Estimates, from a fitted model

Columns: ML-estimated static dielectric constant; ML-estimated bulk modulus [GPa]; ML-estimated band gap [eV]; ML-estimated volume per atom V₀ [Å³]
CeGa6Fe2IO13: 12.3 130 2.32 13.31
Dy2Zn2PbS2O4: 23.1 100 2.78 16.44
Ba6Yb2C4O17: 13.5 77 3.96 14.75
MnZnSiO5: 11.0 140 2.41 10.77
Tl3SbO3: 18.0 24 2.12 21.2
KAlS2 (potassium aluminum sulfide): 7.8 27 4.48 25.1
Sr4YNd3O10: 21.1 110 4.98 16.30
Fe1.89Rh0.11O3 (iron rhodium oxide): 22.6 210 2.03 10.13